These calculated values have been blurred a little, so none is exact

1. α-GaN, Cd-P pair (Cd_{Ga}–P_{N}): approximate HSE06 hybrid DFT (remark: Cd_Ga–P_N can rearrange into a lower defect) transition level below conduction band (0/-1) 1.62 eV
2. monoclinic ZrO2 in P2_1/c, No. 14, oxygen–zirconium divacancy (Va_{O}–Va_{Zr}): approximate HSE06 hybrid DFT transition level below conduction band (-2/-3) 0.01 eV
3. w-AlN, Sc-N pair (Sc_{Al}–N_{i}): approximate HSE06 hybrid DFT transition level below conduction band (-1/-3) 0.58 eV
4. fluorite CaF2, La-La pair (La_{Ca}–La_{Ca}): approximate HSE06 hybrid DFT transition level below conduction band (+1/0) 0.99 eV
5. tetragonal rutile SnO2, Ga-Sb pair (Ga_{Sn}–Sb_{Sn}): approximate HSE06 hybrid DFT transition level below conduction band (+1/0) 2.39 eV
6. hexagonal GeO2, P-Y pair (P_{Ge}–Y_{Ge}): approximate HSE06 hybrid DFT (remark: the host may rearrange around P_Ge–Y_Ge(-2); at or just beyond a band edge in HSE06) transition level below conduction band (0/-2) 0.12 eV
7. HfSiO4 in I41/amd, La on Hf's site next to La on Hf's site: approximate HSE06 hybrid DFT transition level below conduction band (-1/-2) 6.78 eV
8. zinc-blende GaSb in F-43m, interstitial H: approximate HSE06 hybrid DFT (remark: the host may rearrange around H_i(-1)) transition level below conduction band (+1/-1) 0.17 eV